# Surrogate-model predictions for real and hypothetical materials (not calculations)

Crystal; Theory; Remark; Work per unit area to separate the interface into two free surfaces [J/m2]
hexagonal Ru(0001)/CuAu-I-type MnPt(101); ML-r2SCAN+rVV10; this method failed a lab check; 4.56